ML-r²SCAN gives Zr₂Ti₄In₃ (C2/m, No. 12) a formation energy from the elements of -0.2 eV atom⁻¹.

ML-r2SCAN+rVV10 gives ZnAl₄O₅(OH)₄·7H₂O (P1̄, No. 2) an effective hole mass of 11 m_0.

ML-r²SCAN gives a (3 1 0) slab of SrCu₃Rh₄O₁₂ (Im3̄, No. 204) a surface energy per unit area of 1.5 J/m2.

ML-r2SCAN and r2SCAN+rVV10 predicts that gallium vanadate (P2₁2₁2₁, No. 19) has a low-frequency dielectric constant of 5.6.

ML-r2SCAN+rVV10 with HSE06 band edges gives a hexagonal Cr₂AlC(0001) contact on trigonal TiS₂(0001) (remark: this method failed a lab check) a Schottky barrier to the conduction band of 0.2 eV.

ML-r2SCAN with HSE06 band edges gives interstitial Ba in Ba2HfO4 (I4/mmm) (in the growth that favours it most) (remark: further charges may be stable) a formation energy ΔEf with the Fermi level at the center of the bandgap of 2.4 eV.

ML-r²SCAN gives a (0 0 1) slab of Ba₅Au₂Ga₂O₅ (I4/mmm, No. 139) a surface energy per unit area of 0.5 J/m2.

ML-HSE gives a Mg substitutional on Al in Al₂SbAs (I4̄2d, No. 122) (remark: further charges may be stable) a (0/-1) defect level above the top of the valence band of 0.1 eV.

ML-HSE gives a (0 1 1) slab of KB₅O₈ (P2₁/c, No. 14) (from the bulk band edges) an E_vac − E_VBM of 8.7 eV.

ML-r2SCAN+rVV10 gives β′-NbRu(111) deposited on monoclinic Ni₃Sn₄(001) (remark: this method failed a lab check) an interfacial work of separation of 3.6 J/m2.

ML-r²SCAN gives Li₃Ca₂GdMg₂S₇ (R3̄, No. 148) an ion-clamped dielectric constant (r²SCAN) of 4.7.

an ML model of a learned potential predicts that amorphous Si–La–O–N (31.5 at.% Si, 6.9 at.% La, 38.2 at.% O and 23.4 at.% N) has a mass per unit volume of 3.5 g/cm³.

ML-r2SCAN+rVV10 predicts that a neutral Ag vacancy in Cs₂AgTaTeS₃ (Cc, No. 9) (Ag-rich chemical potentials) has a ΔEf of 1.4 eV.

an ML model of the study of a defect (r2SCAN, against HSE06's band edges) predicts that an O substitutional on S in rubidium trisulfide (Cmc2₁, No. 36) (remark: further charges may be stable) has an E_f(defect) at EF = (EV + EC)/2 for the most favorable chemical potentials of 1.0 eV.

ML-r²SCAN predicts that amorphous Si–Al–Sc–O–N (25.3 at.% Si, 8.2 at.% Al, 5.4 at.% Sc, 41.6 at.% O and 19.6 at.% N) (remark: a learned potential made the glass) has an E_form of -2.4 eV atom⁻¹.

ML-r2SCAN+rVV10 with HSE06 band edges gives BiOBr monolayer/PtTe₂ (remark: this method failed a lab check) a Schottky barrier to the conduction band of -0.3 eV.